Calculated results with some random noise added

3C-silicon carbide (F-43m), B–B complex (B_{C}–B_{Si}) by approximate hybrid DFT (HSE06) -> E_bind ((B_{C}–B_{Si})^{+} formed from B_{C}^{+} + B_{Si}^{0}, > 0 is attractive) 1.31 eV
zinc-blende aluminum arsenide, v_{Al}-mediated Ti_{Al} diffusion, doubly negative by approximate DFT (r2SCAN) -> 3D migration barrier 1.67 eV
baddeleyite-type hafnium oxide, Sr–Ta complex (Sr_{Hf}–Ta_{Hf}) by approximate hybrid DFT (HSE06) -> (−/2−) thermodynamic transition level above the valence band edge 4.93 eV
alpha-quartz silica (P3221), C–Zr complex (C_{O}–Zr_{Si}) by approximate hybrid DFT (HSE06) (remark: C_O–Zr_Si(-1) has rearranged away from the named sites; C_O–Zr_Si(-2) has rearranged away from the named sites) -> (−/2−) thermodynamic transition level below the conduction band edge 2.65 eV
rutile titanium dioxide, interstitial Cl diffusion, singly positive by approximate DFT (r2SCAN) -> E_m along [0 0 1] 0.99 eV
monoclinic gallium oxide, C–Ti complex (C_{O}–Ti_{Ga}) by approximate hybrid DFT (HSE06) -> (+/−) thermodynamic transition level above the valence band edge 2.83 eV
SnO (P4/nmm), Ar migration by the interstitial mechanism, tetragonal, charge 0 by approximate DFT (r2SCAN) (remark: The lowest form's or the saddle's largest moves, in the smaller cell and then in HSE06, add up to over 0.8 Å, so HSE06's value is less sure) -> E_m in the (0 0 1) plane 0.14 eV
A-lanthanum oxide, F–N complex (F_{O}–N_{O}) by approximate hybrid DFT (HSE06) (remark: F_O–N_O(+2) has rearranged away from the named sites; the host may rearrange around F_O–N_O(+2); F_O–N_O(+1) is lower with its parts further apart) -> (2+/+) thermodynamic transition level above the valence band edge 2.25 eV
diamond cubic silicon, Bi–Zn complex (Bi_{Si}–Zn_{Si}) by approximate hybrid DFT (HSE06) -> E_bind (neutral pair from neutral constituents, > 0 is attractive) 2.2 eV
monoclinic HZO (Pc), N–Sc complex (N_{O}–Sc_{Hf}), ordered arrangement of the alloy atoms by approximate hybrid DFT (HSE06) -> (0/2−) thermodynamic transition level above the valence band edge 2.58 eV
wurtzite gallium nitride (P63mc), Al–Mn complex (Al_{Ga}–Mn_{Ga}) by approximate hybrid DFT (HSE06) -> E_bind ((Al_{Ga}–Mn_{Ga})^{2+} formed from Al_{Ga}^{0} + Mn_{Ga}^{2+}, > 0 is attractive) 0.19 eV
zinc-blende indium phosphide, S–Sn complex (S_{P}–Sn_{In}) by approximate hybrid DFT (HSE06) -> E_bind (neutral pair from neutral constituents, > 0 is attractive) 0.07 eV